Estimates from a network trained on simulations for real and hypothetical materials.

ML-r²SCAN+rVV10 run on ZnSiCl6 (space group P-31c, No. 163) finished: K_0 = 20.7 GPa
ML-r²SCAN+U run on Ta2Bi4O9 (space group P-1) finished: K_0 = 67 GPa